| compound | symmetry | functional | shear modulus [GPa] |
|---|---|---|---|
| Pb2CuGe | Cmcm, no. 63 | ML-r2SCAN | 15 |